Estimates, from a fitted model

Columns: ML-estimated Debye temperature [K]; ML-estimated highest phonon frequency [cm⁻¹]; ML-estimated ΔH_f [eV/at.]; ML-estimated thermal conductivity [W/(m K)]
chromium sulfide chloride (CrSCl): 296 390 -1.16 6.5
InNO: 402 990 -0.70 10.5
Y2TeSe: 235 220 -1.86 11.1
La<sub>3</sub>Fe<sub>4</sub>Si<sub>13</sub>: 501 450 -0.48 7.8
VAgBi: 164 210 0.04 3.70
Mg4B: 473 560 -0.06 74
BaCrVAs2: 262 300 -0.76 2.34
W<sub>5</sub>LaSi<sub>2</sub>: 340 410 -0.24 11.1
PrCoC<sub>2</sub>: 449 1000 -0.33 6.0
Lu0.4Sc0.6MnSi [Pnma]: 410 370 -0.66 3.86
Cs<sub>2</sub>Cl<sub>2</sub>S<sub>5</sub>: 132 540 -0.86 0.79
CrSnSe<sub>3</sub>: 211 290 -0.57 1.64
Ti<sub>4</sub>NbSi<sub>4</sub>N: 634 570 -0.98 21.2
Cu<sub>0.625</sub>GeCo<sub>0.625</sub>: 368 320 -0.13 21.0
TbGa8Pd4: 306 260 -0.62 20.8
SiPd<sub>3</sub>: 320 330 -0.62 10.1
HfBi<sub>2</sub>: 189 140 -0.33 11.3
PrHf<sub>3</sub>Cd<sub>2</sub>Fe<sub>6</sub>: 295 280 -0.21 8.4
Sn0.5In0.5Te: 173 120 -0.33 0.77
ErCoN<sub>2</sub>: 427 730 -1.01 17.4
CdSnSb<sub>2</sub>: 197 190 -0.05 3.41
hexagonal YOCo [P-62m]: 394 460 -1.95 4.14
Ta<sub>2</sub>CuO<sub>6</sub>: 435 900 -2.59 4.89
TiErZr: 234 210 -0.06 11.9